Machine-learning estimates, not calculations

Within ML-estimated HSE06, the -1 state of diffusing Ga interstitials in Al2O3 (R-3c) (corundum) is found to have a migration barrier of 1.67 eV.